Estimates, from a fitted model

ML-estimated index n:
N1 O6 Ta3, 2.33
Pr₁.₁₄Bi₀.₈₆Ru₂O₆.₉₄, 2.63
K2TeH2Cl8, 1.72
Rb₂SnBr₀.₃Cl₅.₇ (No. 225), 1.67
Gd1 P3 Zn3, 3.83
F8 Ga2 Ni1, 1.47
O12 Rb2 S3 Sr2, 1.56
CdClF, 1.76
Cl2 Cu7 O12 Si3, 1.96
Bi4 K6 S9, 2.71
P4 Te3, 3.86
La2 Ni2 O6 Sr1, 2.20
Br2 Nb4 O11 Ru1, 2.29
H6O4Zn, 1.53
Cl3 K1 O12 Rb2, 1.48
Fe(HO)3, 1.90
Ag3 S2 Ta1 Te2, 2.56
Al1 In7 Sb8, 4.01
O4 Sb2 Sr1, 1.99
Cs2Si(NH2)6, 1.65
LiCs2IrF7, 1.54
Al1 Cu1 F6 Li1 (No. 163), 1.43
Zn0.986Te0.6795Se0.0755Sb0.259 (F-43m), 3.00
Ba6 Ga2 O17 Ti4, 2.15
B2 Ge3 Mg3 O12, 1.74
Br2 Cl18 Co1 Pt3 Rb6, 1.86
Ag1 Gd2 Nb1 O6, 2.21
H4 Mg1 Ni1, 2.47
Br1 H4 Li2 N1 O4 (No. 129), 1.54
Ca1 Nb2 O7 Pb1, 2.31
Cs2 F5 Fe1, 1.47
Br12 Cl1 Pb2 Rb9, 1.70